Estimated by a model fitted to DFT

Q: What does estimated HSE06 give for the Cuᵢ-W_Hf complex in monoclinic hafnium oxide (remark: shallow levels aren't counted)?
A: The transition level above valence band (0/-1) is 4.86 eV.